formula; space group; case; functional; phonon frequency at which cumulative κ_lat reaches 90% of the total [cm⁻¹]
MgBa2Te3; No. 164; T = 300 K; ML-r2SCAN+rVV10; 91
KNaF4; No. 140; T = 300 K; ML-DFT-r2SCAN; 188
VTaCu6Se8; No. 115; T = 300 K; ML-DFT-r2SCAN; 57.6
palladium dioxide (PdO2); No. 61; T = 300 K; ML-DFT-r2SCAN; 217
hafnium oxysulfide (HfOS); No. 129; T = 300 K; ML-DFT-r2SCAN; 330
Ti2NiO6; No. 12; T = 300 K; ML-r2SCAN+U+rVV10; 295
SnGe3Se4; Pm; at 300 K; ML-r2SCAN+rVV10; 96
AgYGdCsSe4; No. 1; T = 300 K; ML-r2SCAN+rVV10; 90
MnHgO2; No. 166; T = 300 K; ML-r2SCAN+U; 255
Cu2BiSbS4; No. 8; T = 300 K; ML-DFT-r2SCAN; 78
Cu2OF2; Fddd; at 300 K; ML-DFT-r2SCAN; 190
hafnium germanate (HfGeO4); No. 141; T = 300 K; ML-DFT-r2SCAN; 210
CaGeSeO6; No. 149; T = 300 K; ML-DFT-r2SCAN; 223
chromium(II,III) oxide (Cr3O4); No. 141; T = 300 K; ML-r2SCAN+U; 241
BaTa2O6; P-31m; at 300 K; ML-DFT-r2SCAN; 225
BeMg15Si16As32; No. 81; T = 300 K; ML-DFT-r2SCAN; 103
LiCo3Ag2O6; R-3m; at 300 K; ML-r2SCAN+U; 319
SrVO3F; R3; at 300 K; ML-DFT-r2SCAN; 373
hafnium nitride iodide (HfNI); No. 21; T = 300 K; ML-r2SCAN+rVV10; 259
cation-ordered wurtzite WZn3N4; -; T = 300 K; ML-DFT-r2SCAN; 127
Sn8ZnBe4Mg3As16; No. 13; T = 300 K; ML-DFT-r2SCAN; 83
Cu2MnSnS4; I-42m; at 300 K; ML-DFT-r2SCAN; 71.7
Li5Ac3Nb2S7O4; P63/mmc; at 300 K; ML-DFT-r2SCAN; 156
antimony tetroxide (SbO2); No. 15; T = 300 K; ML-r2SCAN+rVV10; 197
Hg2MgSe3; No. 44; T = 300 K; ML-DFT-r2SCAN; 106
Si31C33; P-43m; at 300 K; ML-DFT-r2SCAN; 295
Mg2TiCa2O8; No. 12; T = 300 K; ML-DFT-r2SCAN; 235
Cr4Mn2O9; P-3c1; at 300 K; ML-r2SCAN+U; 214
UK4O5; No. 87; T = 300 K; ML-DFT-r2SCAN; 307
Ni2Sc2O7; No. 227; T = 300 K; ML-r2SCAN+U; 258
iron(II) nitrate (Fe(NO3)2); No. 14; T = 300 K; ML-r2SCAN+U; 197
Ga2BaPo2S2; No. 66; T = 300 K; ML-r2SCAN+rVV10; 97